Note: every value here is a machine-learned estimate of the named method's result; none was calculated or measured. Some random noise has been added.

The value we adopt for the ML-estimated HSE06 association energy (energy released on pairing, with all species neutral) of Te at a site normally held by O as a nearest neighbour of an extra Ta atom between lattice sites in SrTiO3 is 0.8 eV.
Using ML-estimated HSE06, we find that the pair dissociation energy (energy needed to split the neutral pair into isolated neutral defects) for the Si_N substitutional defect and the H_N substitutional defect side by side in bulk hexagonal BN is about 3.4 eV.
If you need the pair dissociation energy (energy needed to split the neutral pair into isolated neutral defects) for monolayer MoTe2 containing Li substituting for Te and the C-on-Mo substitution as nearest neighbours, ML-estimated HSE06 gives 2.3 eV.
For reference, the ML-estimated HSE06 binding energy (drop in energy from two distant neutral defects to one neutral pair) for Cl at an interstitial site directly beside Se occupying one O site in α-Al2O3 is 0.61 eV.
In ML-estimated HSE06, the binding energy (cost of moving the two defects far apart, all species neutral) associated with the nearest-neighbour configuration of Zn substituting for Si and the V_N defect in orthorhombic Si2N2O is 4.38 eV.
